BaPb(BO₃)₂ in #148, single B ↔ Ba site swap, charge: 0 / ML-r²SCAN / site-exchange energy for two neighboring atoms 6.5 eV